A fitted model's guesses for real and hypothetical materials (not calculations):

an ML model of a dielectric-dependent hybrid + spin-orbit coupling run on PbTiO3/K0.5Ag0.5SbO3 interface grown on SrTiO3(001) (remark: this method failed a lab check) finished: hole barrier from the first layer into the second = 0.70 eV
an ML model of a dielectric-dependent hybrid + spin-orbit coupling run on AgNbO3/PbSnO3 interface grown on SrZrO3(001) (remark: this method failed a lab check) finished: hole barrier from the first layer into the second = 0.29 eV
an ML model of a dielectric-dependent hybrid + spin-orbit coupling run on LaAl0.25Y0.75O3/LaScO3 interface grown on AgNbO3(001) (remark: this method failed a lab check) finished: hole barrier from the first layer into the second = -0.01 eV
an ML model of a dielectric-dependent hybrid + spin-orbit coupling run on β-Al0.75In0.5Ga0.75O3/β-Ga2O3 interface grown on β-Al0.25In0.5Ga1.25O3(001) (remark: this method failed a lab check) finished: hole barrier from the first layer into the second = -0.02 eV